| formula | space group | system | theory | result |
|---|---|---|---|---|
| La6SnP4 | Cmcm | (001) surface | ML-r2SCAN+rVV10 | surface energy σ 1.04 J/m^2 |
| Sr3Ag2Bi4 | C2/m | - | ML-r2SCAN+rVV10 | bulk elastic modulus 39.9 GPa |